Approximate values: calculated results with some random noise added.

Estimated VBM of YNiSb relative to Ga$_2$AsP for F-43m YNiSb(110) on P-4m2 Ga2AsP(112) [zincblende (110)] (approximate r²SCAN+rVV10 with HSE06 band edges): about 0.50 eV.
The table lists the approximate r²SCAN+rVV10 with HSE06 band edges VBM of V$_2$MoO$_8$ relative to MoO$_3$ for MoO$_3$(100) covered by V$_2$MoO$_8$(010) as 1.9 eV.
Result for I4/mmm Ba2ZrO4(001) on Pnma Nd2S3(101) (remark: 4f levels left out), approximate r²SCAN+rVV10 with HSE06 band edges level, VBM of Ba$_2$ZrO$_4$ relative to Nd$_2$S$_3$: about -0.80 eV.
Applied to BiTaO$_4$(010) covered by K$_2$Se(110), approximate r²SCAN+rVV10 with HSE06 band edges gives the VBM of K$_2$Se relative to BiTaO$_4$ as about 1.8 eV.
For rhombohedral BaTiO$_3$(11-20) covered by KPrS$_2$(10-14) (remark: 4f levels left out), the approximate r²SCAN+rVV10 with HSE06 band edges VBM of KPrS$_2$ relative to BaTiO$_3$ is 1.62 eV.
Question: For Ag$_2$O$_3$(010) covered by tetragonal HfO$_2$(001), what is the VBM of HfO$_2$ relative to Ag$_2$O$_3$ in approximate r²SCAN+rVV10 with HSE06 band edges? Answer: -0.72 eV.
For HfSe$_2$(0001) covered by Mg$_2$Ge(111), the VBM of Mg$_2$Ge relative to HfSe$_2$ expected from approximate r²SCAN+rVV10 with HSE06 band edges is about 0.7 eV.
When Ge$_2$Sb$_2$Te$_5$(0001) covered by InP(111)B is treated with approximate r²SCAN+rVV10 with HSE06 band edges, the VBM of InP relative to Ge$_2$Sb$_2$Te$_5$ is about 0.4 eV.
Approximate r²SCAN+rVV10 with HSE06 band edges VBM of Si$_3$N$_4$ relative to LaAlO$_3$ for cubic LaAlO$_3$(110) covered by trigonal Si$_3$N$_4$(10-10): about 2.92 eV.
For the VBM of Al$_2$O$_3$ relative to BaTiO$_3$ of C2/m Al2O3(100) on R3m BaTiO3(11-20), approximate r²SCAN+rVV10 with HSE06 band edges yields 0.95 eV.
For ZnSe(100) covered by tetragonal HfO$_2$(001), we find the approximate r²SCAN+rVV10 with HSE06 band edges VBM of HfO$_2$ relative to ZnSe to be about -4.1 eV.
The VBM of LaAlO$_3$ relative to GeO$_2$ for tetragonal GeO$_2$(101) covered by rhombohedral LaAlO$_3$(10-11), according to approximate r²SCAN+rVV10 with HSE06 band edges, is about -1.85 eV.
Turning to tetragonal BaTiO$_3$(100) covered by c-BN(100), the approximate r²SCAN+rVV10 with HSE06 band edges VBM of BN relative to BaTiO$_3$ amounts to 1.34 eV.
Turning to P42/mnm GeO2(100) on Pmn21 Te2SO7(010), the approximate r²SCAN+rVV10 with HSE06 band edges VBM of GeO$_2$ relative to Te$_2$SO$_7$ amounts to about 0.03 eV.
